{"formula": "cubic SrO(100) deposited on cubic C(111), coincidence cell 3", "xc": "ML-r2SCAN+rVV10", "remark": "this method failed a lab check", "work of separation [J/m²]": 1.36}
{"formula": "F-43m GaAs(110) on Pbcn Rh2O3(100)", "xc": "ML-r2SCAN+rVV10 with HSE06 band edges", "valence offset (film less substrate) [eV]": 0.82}